Estimates for ideal, clean interfaces

{"formula": "P63/mmc Pt2B(0001) on P6/mmm ThNi2(10-10)", "xc": "ML-estimated r2SCAN+rVV10", "interfacial work of separation [J/m2]": 3.9}
{"formula": "BaNbO3(110) on a Nb2Se(100) substrate", "xc": "ML-estimated r2SCAN+rVV10", "interfacial work of separation [J/m2]": 1.2}
{"formula": "YGe3(010) on a CsBr(100) substrate", "xc": "ML-estimated r2SCAN+rVV10", "remark": "this method failed a lab check: work of separation", "interfacial work of separation [J/m2]": 0.6}
{"formula": "Nb4AlC3(0001) on an AuSn4(001) substrate", "xc": "ML-estimated r2SCAN+rVV10", "interfacial work of separation [J/m2]": 3}
{"formula": "Cu3Au(111)/B-terminated MgB2(10−14) stack", "xc": "ML-estimated r2SCAN+rVV10", "remark": "this method has passed no lab check, and failed one on pairs that react", "interfacial work of separation [J/m2]": 2.5}
{"formula": "InBi(001) on a SiO2(001) [I-42d] substrate", "xc": "ML-estimated r2SCAN+rVV10", "remark": "this method failed a lab check: work of separation", "interfacial work of separation [J/m2]": 1}
{"formula": "MoSi2(001) on a BeO2H2(001) substrate", "xc": "ML-estimated r2SCAN+rVV10", "remark": "this method failed a lab check: work of separation", "interfacial work of separation [J/m2]": 1.1}
{"formula": "Fm-3m Th(111) on P42/mnm CrO2(101)", "xc": "ML-estimated r2SCAN+rVV10", "interfacial work of separation [J/m2]": 4}
{"formula": "Pd3S(111) on a Ti(0001) substrate", "xc": "ML-estimated r2SCAN+rVV10", "interfacial work of separation [J/m2]": 4.8}
{"formula": "NbP(001) on a NbRu(110) substrate", "xc": "ML-estimated r2SCAN+rVV10", "interfacial work of separation [J/m2]": 5}
{"formula": "Al(110) on a Bi2O2S(021) substrate", "xc": "ML-estimated r2SCAN+rVV10", "remark": "this method failed a lab check: work of separation", "interfacial work of separation [J/m2]": 1.3}
{"formula": "MgB4(001) on a CaZnF4(001) substrate", "xc": "ML-estimated r2SCAN+rVV10", "interfacial work of separation [J/m2]": 1.2}